| Compound | Space group | Theory | Remark | Result |
|---|---|---|---|---|
| vanadium nitride (100) contact to ML gallium selenide | - | ML-r²SCAN+rVV10 | - | energy per unit area to separate the interface into unrelaxed slabs 0.44 J m⁻² |
| orthorhombic FrCa₆Po₃F₉ | Imma | ML-DFT (r2SCAN) | without LO-TO splitting | top zone-centre optical mode 410 cm^-1 |